KCu(HSeO3)2Br (P2/c) | ML-r²SCAN+U (remark: without LO-TO splitting) | highest Γ-point phonon frequency: 3336 cm⁻¹